# Predictions of a model fitted to DFT (not simulated directly)

crystal; theory; remark; εs
a-Zr₀.₇₃Si₀.₂₇O₀.₆₂N₀.₉₂; ML-DFT (r2SCAN); a learned potential made the glass; 24
a-Se₇₈As₁₉S₃; ML-DFT (r2SCAN); a learned potential made the glass; 9
a-N₃₉Si₃₀Ni₂₀H₁₁ (density 1.704 g/cm³); ML-DFT (r2SCAN); a learned potential made the glass; 7.5
a-Se₅₄Sb₄₁Te₅; ML-DFT (r2SCAN); a learned potential made the glass; 31
a-HfO₂-SiO₂-Nb₂O₅ (molar ratio 53.3:38:8.7); ML-DFT (r2SCAN); a learned potential made the glass; 12
a-Si₀.₄Al₀.₂₆Ba₀.₁₈B₀.₁₆O₀.₉₆N₀.₄₃; ML-DFT (r2SCAN); a learned potential made the glass; 8
a-SiO₂-CaO-B₂O₃ (molar ratio 52.6:33.1:14.3); ML-DFT (r2SCAN); a learned potential made the glass; 6.5
amorphous B60Sb30Si10 oxide; ML-DFT (r2SCAN); a learned potential made the glass; 6.8
amorphous Al92Ba8 oxynitride with 50% N; ML-DFT (r2SCAN); a learned potential made the glass; 10
a-Al₂O₃-ZnO-SiO₂ (molar ratio 40.8:45.1:14.1); ML-DFT (r2SCAN); a learned potential made the glass; 9
a-HfO₂-SiO₂-Ta₂O₅ (molar ratio 80:17.4:2.6); ML-DFT (r2SCAN); a learned potential made the glass; 16
a-ZnO-SiO₂-B₂O₃-Ga₂O₃ (molar ratio 54.1:35.4:8.3:2.2); ML-DFT (r2SCAN); a learned potential made the glass; 8
amorphous Ta84Ti16 oxide; ML-DFT (r2SCAN); a learned potential made the glass; 20
a-SiO₂-K₂O-P₂O₅ (molar ratio 78:12.8:9.1); ML-DFT (r2SCAN); a learned potential made the glass; 5.0
a-Te₇₁Ga₁₅As₁₀Ge₄; ML-DFT (r2SCAN); a learned potential made the glass; 26
amorphous Hf76Ta15Al9 oxide; ML-DFT (r2SCAN); a learned potential made the glass; 18
a-SiO₂-ZnO-HfO₂-Ta₂O₅ (molar ratio 61.7:16:16:6.4); ML-DFT (r2SCAN); a learned potential made the glass; 7.3
a-In₂O₃-ZnO-MgO-Ga₂O₃ (molar ratio 21.5:34.9:30.9:12.8); ML-DFT (r2SCAN); a learned potential made the glass; 13
a-H₄₆C₂₄Si₁₇O₁₃ (density 2.083 g/cm³); ML-DFT (r2SCAN); a learned potential made the glass; 4.9
amorphous Ti69Mg24Zr7 oxide; ML-DFT (r2SCAN); a learned potential made the glass; 25
amorphous Se68Li25Ga7 oxide; ML-DFT (r2SCAN); a learned potential made the glass; 9
a-Sb₄₄Se₂₉Te₂₇; ML-DFT (r2SCAN); a learned potential made the glass; 40
a-Se₅₀Al₁₈In₁₆P₁₆; ML-DFT (r2SCAN); a learned potential made the glass; 13
a-Si₀.₅₁B₀.₄₉O₁.₅₅N₀.₁₃; ML-DFT (r2SCAN); a learned potential made the glass; 3.8
a-HfO₂-Nb₂O₅-Al₂O₃ (molar ratio 70.1:24:5.8); ML-DFT (r2SCAN); a learned potential made the glass; 19
a-ZnO-SiO₂ (molar ratio 83:17); ML-DFT (r2SCAN); a learned potential made the glass; 11
a-TiO₂-SrO (molar ratio 55:45); ML-DFT (r2SCAN); a learned potential made the glass; 17
a-Al₂O₃-P₂O₅-MgO (molar ratio 78.5:8.4:13.1); ML-DFT (r2SCAN); a learned potential made the glass; 8
a-ZrO₂-Y₂O₃-SrO (molar ratio 69.8:18.3:11.8); ML-DFT (r2SCAN); a learned potential made the glass; 21
a-Te₅₄Ge₂₄Sb₁₃Se₉; ML-DFT (r2SCAN); a learned potential made the glass; 30
a-TiO₂-Al₂O₃-PbO-SrO (molar ratio 33.5:15.6:30.1:20.8); ML-DFT (r2SCAN); a learned potential made the glass; 16
a-In₆₃Se₂₆Ge₁₁; ML-DFT (r2SCAN); a learned potential made the glass; 30